| Formula | Space group | System | Method | Filled surface states above valence top [eV] |
|---|---|---|---|---|
| (001)-oriented BaCs2F4 surface | I4/mmm | - | ML-DFT (r2SCAN) | 0.170 |
| (100)-oriented Al2Lu2Bi2O9 surface | Pbam | - | ML-DFT (r2SCAN) | 0.517 |
| HfGeO4 | I41/a | (114) surface | ML-DFT (r2SCAN) | 0.85 |
| (10-10)-oriented H8I7BrO24 surface | P-3m1 | - | ML-DFT (r2SCAN) | 0.137 |
| (01-12)-oriented NiSrF6 surface | R-3m | - | ML-r2SCAN+U | 0.435 |
| (10-2)-oriented Re4Xe3O10F14 surface | P-1 | - | ML-r2SCAN+rVV10 | 0.198 |
| KNaSn2H2N4 | C2 | (001) surface | ML-r2SCAN+rVV10 | 0.186 |
| (01-18)-oriented Cr2CaK2O8 surface | R-3m | - | ML-DFT (r2SCAN) | 0.382 |
| (001)-oriented Lu2CaB10O19 surface | C2 | - | ML-DFT (r2SCAN) | 0.80 |
| bilayer calcium ruthenate (Ca3Ru2O7) | Cmcm | (111) face | ML-DFT (r2SCAN) | 0.157 |
| (11-1)-oriented MgAs2O6 surface | C2/c | - | ML-DFT (r2SCAN) | 0.78 |
| (010)-oriented CdMn9Fr21Br6Cl35 surface | Pmm2 | - | ML-r2SCAN+U+rVV10 | 0.255 |
| (101)-oriented AlZn2NaO4 surface | I-42m | - | ML-DFT (r2SCAN) | 0.265 |
| (110)-oriented AuDy3O6 surface | P2/m | - | ML-DFT (r2SCAN) | 0.298 |
| (101)-oriented KN3H8 surface | C222_1 | - | ML-r2SCAN+rVV10 | 0.212 |
| (1-11)-oriented TiMgSiO5 surface | P1 | - | ML-DFT (r2SCAN) | 0.78 |
| SrLa2In2O7 | P42/mnm | (110) surface | ML-DFT (r2SCAN) | 0.224 |
| Ba8Ra7SrAl6C16O42 | P21 | (001) surface | ML-DFT (r2SCAN) | 0.263 |
| (10-10)-oriented Mg3O2Se surface | P-3m1 | - | ML-DFT (r2SCAN) | 0.58 |
| (310)-oriented Ca3PI3 surface | I4_132 | - | ML-r2SCAN+rVV10 | 0.391 |
| (001)-oriented Au4Sr3Ba3S8 surface | P2_1 | - | ML-r2SCAN+rVV10 | 0.290 |
| (101)-oriented YCO2 surface | Pnma | - | ML-DFT (r2SCAN) | 0.286 |
| (11-20)-oriented GaAlB2O6 surface | R-3 | - | ML-r2SCAN+U | 0.75 |
| LuRhO3 | Pnma | (001) surface | ML-r2SCAN+U | 0.153 |